ML estimates for materials that may not exist.

Q: What does ML-r2SCAN+rVV10 give for KNaAgAsSe4 in I-4?
A: The B0 is 26.4 GPa.

Q: What does ML-r2SCAN+rVV10 give for orthorhombic Y6Ni2Te5Rh2 in Cmcm?
A: The B0 is 79 GPa.

Q: What does ML-r2SCAN meta-GGA give for orthorhombic Y3La6SeS2 in Cmcm?
A: The B0 is 46.2 GPa.

Task: estimate the ML-r2SCAN meta-GGA result for cubic LaAgSe2 in Fd-3m.
Answer: B0 55 GPa